- BaMgF4 (Cmc21), O on F's site: ML-r²SCAN with HSE06 band edges (remark: further charges may be stable) (0/+1) CTL above the VBM 1.9 eV
- amorphous ZrO$_2$-Ta$_2$O$_5$-HfO$_2$ (molar ratio 62.9:14.3:22.9): ML-r²SCAN+rVV10 (remark: a learned potential made the glass) Young's modulus 130 GPa
- InTe (No. 160), N$_{\mathrm{Te}}$: ML-DD-RSH-CAM (remark: further charges may be stable) (-1/0) CTL above the VBM 0.1 eV
- Nd$_2$SSb$_3$Te$_3$ (No. 147): ML-r²SCAN+rVV10 shear modulus 28 GPa
- O$_{12}$Rb$_2$SnW$_3$ (No. 5): ML-r2SCAN ε$_s$ 18
- amorphous Fe38Hf28Zr24Lu10 oxide: ML-r2SCAN (remark: a learned potential made the glass) dielectric constant κ (static) 19
- Hg$_4$S$_3$Se (No. 215): ML-HSE06 predicted bandgap 0.2 eV
- Ga$_3$O$_7$P (No. 63): ML-DD-r²SCANH with spin-orbit coupling predicted bandgap 6.1 eV